a-As12Ge14Sb12Se62 was studied in ML-r2SCAN+rVV10 (remark: a learned potential made the glass), where its density equals 4.51 g/cm³.